formula; space group; case; theory; remark; result
monolayer GaTe on NbN(100); -; -; ML-r2SCAN+rVV10 with HSE06 band edges; this method failed a lab check; n-type Schottky barrier 0.3 eV
Ni5Sn3; C2/c; Sn and Ni on each other's sites, charge: 0; ML-r2SCAN; -; swap energy ΔE_swap for two nearby atoms 1.9 eV
Ni(111)–HfSi(111) interface; -; -; ML-r2SCAN+rVV10; this method failed a lab check; ideal work of separation (W_sep) 4.1 J/m²
PbTiO3/KNbO3 heterojunction (substrate: K0.5Ag0.5Ta0.75Sb0.25O3(001)); -; -; an ML model of a dielectric-dependent hybrid with spin–orbit coupling; this method failed a lab check; valence-band edge of PbTiO3 above that of KNbO3 1.0 eV
cubic TiN(100) on a chalcopyrite ZnSnSb2(110) substrate, fit 3; -; -; ML-r2SCAN+rVV10 with HSE06 band edges; this method failed a lab check; n-type Schottky barrier 0.5 eV
Sc6CuAs2; P-62m; -; ML-r2SCAN+rVV10; -; bulk elastic modulus 87 GPa
rhombohedral Sb (antimony); R-3m; dilute Zr solute; ML-r2SCAN+rVV10; -; enthalpy of dissolution of the solute from its elemental form 0.3 eV
V3Sb/ZnS(001) contact; -; -; ML-r2SCAN with HSE06 band edges; this method failed a lab check; n-type Schottky barrier 1.2 eV